Estimates, from a fitted model

# ML-estimated heat of formation [eV/atom]; ML-estimated point of fusion [K]; ML-estimated total thermal conductivity [W m⁻¹ K⁻¹]; ML-estimated volume per atom [Å³ per atom]
HgSe2: -0.15 787 0.96 25.3
EuRu2: -0.13 1633 12.9 18.38
Y10Ir2.2Cd1.8: -0.47 1372 0.98 27.3
Ba4Mn3O10: -2.61 1890 1.75 14.15
PbPd: -0.36 965 31.6 20.9
Nb0.88Pb0.12 (Im-3m, No. 229): -0.06 2061 11.6 18.43
Si6Sn2: 0.03 1160 29.5 23.0
Ag3BiTe3 (P2_12_12_1, No. 19): -0.14 791 0.260 27.9
CsNb3O8: -2.82 1739 1.71 15.63
H6NiO7S: -1.24 672 2.45 8.62
CeC: -0.47 2133 10.6 18.91
Ir3Nd7 (P6_3mc, No. 186): -0.57 1287 1.84 27.2
Mg12Y: -0.04 905 43.3 24.0
GaIO: -1.47 1089 3.50 24.4
Ca3Ge4Zn5: -0.42 1148 12.1 20.1
cadmium peroxide: -0.84 1272 5.7 12.43